# Estimates from a network trained on simulations for known or invented materials

Q: What does ML-r2SCAN give for a W3Ru electrode on amorphous HfSiO4 (remark: a learned potential made the glass; this method failed a lab check)?
A: The EWF is 4.34 eV.

Q: What does ML-HSE06+SOC give for the junction between Ge0.875Si0.125 and Al0.625Ga0.375As0.875Sb0.125, pseudomorphic on Si0.75Ge0.25(001) (remark: this method failed a lab check)?
A: The VBM of Si0.125Ge0.875 relative to Al0.625Ga0.375As0.875Sb0.125 is 0.58 eV.

Q: What does ML-r²SCAN+rVV10 give for cubic ScNiSb(100) on top of cubic CuI(110), lattice match 2 (remark: this method failed a lab check)?
A: The ideal work of separation is 1.23 J/m².

Q: What does ML-r²SCAN on a learned potential's paths give for zinc vacancy migration in MgZn3Ta3 (P1) (path: the easiest)?
A: The migration energy is 0.69 eV.

Q: What does ML-HSE06+SOC give for the junction between Hg0.375Cd0.625Se0.5625Te0.4375 and Cd0.625Zn0.375Te, pseudomorphic on CdTe(001) (remark: this method failed a lab check)?
A: The CBM of Zn0.375Cd0.625Te relative to Hg0.375Cd0.625Se0.5625Te0.4375 is 0.96 eV.

Q: What does ML-HSE06 give for PuK3Rb2O6 (C2/m)?
A: The electronic contribution to the dielectric constant is 3.12.

Q: What does ML-r²SCAN+rVV10 give for F-43m BAs(100) on P-4m2 InGaAs2(100) [zincblende (110)] (remark: this method failed a lab check)?
A: The ideal work of separation is 1.42 J/m².

Task: estimate the ML-r²SCAN+U result for the (110) surface of CaZnPt2O6 (Cmmm) (from the bulk band edges).
Answer: ionization energy 5.12 eV

Task: estimate the ML-r²SCAN+rVV10 with HSE06 band edges result for the rhombohedral NaYS2(10-14)/cubic ZnAl2O4(110) heterointerface.
Answer: VBM of NaYS2 relative to ZnAl2O4 1.90 eV

Task: estimate the ML-r²SCAN+rVV10 with HSE06 band edges result for ML GaSe/Re(10-10) (remark: this method failed a lab check).
Answer: Schottky barrier height for electrons 1.12 eV

Task: estimate the ML-DD-RSH-CAM result for Vac_H in GaNaH4 (P42/nmc) (remark: further charges may be stable).
Answer: (−/0) CTL above the VBM 5.19 eV

Q: What does ML-r2SCAN give for crystalline TaZrN2 on amorphous HfO2 (remark: a learned potential made the glass)?
A: The work of adhesion Wad for rigid separation is 1.23 J/m².

Q: What does ML-r2SCAN give for Sn3Zr5S (P63/mcm)?
A: The bulk elastic modulus is 120 GPa.

Q: What does ML-r²SCAN+rVV10 give for Vac_Se^{0} in ordered Sb2Te1.5Se1.5 (Cm) (Se-rich)?
A: The E_form is 1.71 eV.

Q: What does ML-r²SCAN+rVV10 give for HfCdTe (R-3m)?
A: The plasma frequency is 3.08 eV.

Task: estimate the ML-r²SCAN+rVV10 result for CeLaNa2Rb3BS7 (P-1).
Answer: formation energy -1.69 eV atom⁻¹

Task: estimate the ML-r²SCAN with HSE06's shift result for amorphous In–Ga–Ge–Te (18 at.% In, 6 at.% Ga, 14 at.% Ge and 62 at.% Te) (remark: a learned potential made the glass; this method failed a lab check).
Answer: estimated Tauc-plot optical bandgap 0.69 eV

Q: What does ML-r²SCAN+rVV10 with HSE06 band edges give for the rhombohedral MoB2(01-12)/orthorhombic BaZnOS(110) interface (remark: this method failed a lab check)?
A: The Schottky barrier height for electrons is 1.68 eV.

Q: What does ML-r²SCAN with hybrid band edges give for an amorphous Hf0.7Fe0.3O1.85/GaN gate stack (remark: a learned potential made the glass; this method failed a lab check)?
A: The CBM of Hf0.7Fe0.3O1.85 relative to GaN is 1.48 eV.

Task: estimate the ML model of a dielectric-dependent hybrid+SOC result for β-AlGaO3/β-Al0.75In0.5Ga0.75O3 on β-Al0.75In0.5Ga0.75O3(010) (remark: this method failed a lab check).
Answer: VBM of β-AlGaO3 relative to β-Al0.75In0.5Ga0.75O3 0.00 eV

Task: estimate the ML-r²SCAN+rVV10 with HSE06 band edges result for ML h-BN/Mo(111) (remark: this method failed a lab check).
Answer: Schottky barrier height for electrons 1.89 eV

Task: estimate the ML-r2SCAN result for Al4Au4Sm3 (Immm).
Answer: bulk elastic modulus 100 GPa

Q: What does ML-r2SCAN give for Ba4SrHf5O15 (R-3m)?
A: The shear elastic modulus is 107 GPa.

Q: What does ML-r²SCAN+rVV10 give for HgRb2Br2F2 (I4/mmm)?
A: The formation energy is -1.95 eV atom⁻¹.